Rough figures, taken from calculations and perturbed at random.

Question: For F on O's site next to Zr on Al's site in α-Al2O3 (R-3c), what is the ε(−/2−) − Ev in approximate PBE0? Answer: about 7.46 eV.
The approximate DFT-HSE06 number for the binding energy (Fermi level at the valence band maximum, isolated defects minus complex) of In incorporated on the Ga sublattice adjacent to Se incorporated on the As sublattice in ZB gallium arsenide is -0.10 eV.
[approximate DFT-HSE06] The binding energy (Fermi level at the conduction band minimum, isolated defects minus complex) for F on O's site next to interstitial F in bixbyite In2O3 (Ia-3) (remark: F_i can rearrange into a lower defect) is 0.9 eV.
The segregation energy from bulk Si obtained with approximate DFT-HSE06 for Te in place of Ge or Si at the interface of Si0.5Ge0.5 on Si(001) (1.69×10¹⁴ per cm²) (remark: the alloy is an ordered stand-in) is about 0.0 eV.
According to approximate DFT-HSE06, the segregation energy from bulk Si for Br_i at the Si0.75Ge0.25/Si(110) heterointerface (1.19×10¹⁴ atoms/cm²) (remark: another sort of site lies lower; the alloy is an ordered stand-in) equals -0.05 eV.
Turning to F on O's site next to La on Zr's site in ZrSiO4 (I41/amd), the approximate DFT-r2SCAN lowest total energy found for defects 4.55 Å apart minus that of the nearest pair in the 0 charge state amounts to 0.04 eV.
The value we adopt for the approximate PBE0 binding energy ((F_O–Y_Ge)⁰ formed from F_O⁺ + Y_Ge⁻, isolated defects minus complex) of F incorporated on the O sublattice adjacent to Y incorporated on the Ge sublattice in alpha-quartz germanium dioxide (remark: Y_Ge can rearrange into a lower defect) is about 1.87 eV.
The short answer is that the approximate r²SCAN (VASP, relaxed) segregation energy relative to the bulk for Ga substituting for Si in atomic layer 2 of the interface between amorphous Ti0.50Si0.50 and Si (site 4, coordinated by 1 Ti and 4 Si, sample 19) is about -1.1 eV.
[approximate DFT-r2SCAN] The energy change on moving the impurity from the main interface site to a substitutional site in the first silicon atomic layer for substitutional Sn on the Si site at the GaP/Si(001) interface (1.69×10¹⁴ atoms/cm²) is about -0.03 eV.
Property: conduction band offset Ec(CdSe) − Ec(Al0.125Ga0.875Sb); system: the AlxGa1−xSb (x = 0.125)/CdSe heterojunction, pseudomorphic on Al0.125Ga0.875Sb(110) (remark: this method failed a lab check: barrier for electrons); approximate HSE06+SOC value: -0.75 eV.
Here the electron injection barrier for CoGa3/Si (111) (remark: this method failed its lab check) is given by approximate r²SCAN with HSE06 band edges as about 0.60 eV.
The table lists the approximate DFT-r2SCAN Em (3D, upper bound) for the Sn–vacancy pair moving on the La sublattice in hexagonal lanthanum oxide (P-3m1, q = -2) as 1.88 eV.
For La incorporated on the Hf sublattice adjacent to Mg incorporated on the Hf sublattice in polar orthorhombic hafnium oxide (Pca2_1) (remark: the host may rearrange around Mg_Hf(0)), the binding energy ((La_Hf–Mg_Hf)⁻ formed from La_Hf⁻ + Mg_Hf⁰, isolated defects minus complex) at the approximate DFT-HSE06 level of theory is about 1.31 eV.
The short answer is that the approximate DFT-r2SCAN unrelaxed W_sep for crystalline Ti3ZrN4 on amorphous HfSiO4 with 4.5 O/nm² between them (remark: a learned potential made the glass) is 3.0 J/m^2.
